Estimated by a model fitted to DFT

Within surrogate r2SCAN+rVV10, P63/mmc Tm(0001) on I41/amd YSi2(001) is found to have an interfacial work of separation of 3 J m-2. Within surrogate r2SCAN+rVV10, chromium dioxide (101)/neodymium oxyselenide (0001) (remark: this method failed a lab check: work of separation) is found to have an interfacial work of separation of 1.7 J m-2. Within surrogate r2SCAN+rVV10, calcium fluoride (111)/titanium dioxide (101) [I41/amd] is found to have an interfacial work of separation of 0.7 J m-2. Im-3 IrSb3(110) on P213 RuSi(110) was studied in surrogate r2SCAN+rVV10, where its interfacial work of separation equals 2.6 J m-2. Within surrogate r2SCAN+rVV10, Fm-3m Co2MnSi(110) on Pnma NdGaO3(001) (remark: this method failed a lab check: work of separation) is found to have an interfacial work of separation of 1.7 J m-2. Within surrogate r2SCAN+rVV10, Gd2BiO2 (001)/bismuth oxyselenide (112) (remark: this method failed a lab check: work of separation) is found to have an interfacial work of separation of 2.4 J m-2. lanthanum fluoride selenide (0001)/cuprous chromite (1-102) was studied in surrogate r2SCAN+rVV10, where its interfacial work of separation equals 0.9 J m-2. Within surrogate r2SCAN+rVV10, copper dialuminide (110)/palladium silicide (10-10) is found to have an interfacial work of separation of 2.9 J m-2. vanadium (100)/PrMg2 (110) was studied in surrogate r2SCAN+rVV10, where its interfacial work of separation equals 2.8 J m-2. Within surrogate r2SCAN+rVV10, iridium (001) on nickel monosilicide (011) (remark: this method has passed no lab check, and failed one on pairs that react) is found to have an interfacial work of separation of 4.8 J m-2. Within surrogate r2SCAN+rVV10, nickel (001) on hafnium carbide (001) (remark: this method has passed no lab check, and failed one on pairs that react) is found to have an interfacial work of separation of 3.3 J m-2. Within surrogate r2SCAN+rVV10, Pm-3m Sc3InN(111) on Fm-3m Na2Se(111) (remark: this method failed a lab check: work of separation) is found to have an interfacial work of separation of 0.9 J m-2.